PtS2Sr (Cmcm), neutral Sr vacancy (V_{Sr}), Sr-rich growth conditions | ML-r2SCAN+rVV10 | defect formation energy: 6.1 eV
As26CdCs4Ga24Pb3Te4 (R3), neutral Ga vacancy (V_{Ga}), Ga-rich growth conditions | ML-r²SCAN | defect formation energy: 2.2 eV
Cu2GeSe2Te2Zn (C2), neutral Zn vacancy (V_{Zn}), Zn-rich growth conditions | ML-r²SCAN | defect formation energy: 1.2 eV
As2GeSc4Se (P2/m), neutral As vacancy (V_{As}), As-rich growth conditions | ML-r2SCAN+rVV10 | defect formation energy: 3.8 eV
BaCa3Ti4O12 (P4/mmm), neutral Ca vacancy, Ca-rich | ML-r²SCAN | defect formation energy: 9.0 eV
Sc8Al (I4/mmm), neutral Sc vacancy, Sc-rich | ML-r²SCAN | defect formation energy: 1.3 eV
Ga2GeMgN4 (I-42m), neutral N vacancy (V_{N}), N-rich growth conditions | ML-r²SCAN | defect formation energy: 3.8 eV
AsInS17Tl14Zn7 (P-1), neutral Zn vacancy (V_{Zn}), Zn-rich growth conditions | ML-r²SCAN | defect formation energy: 2.1 eV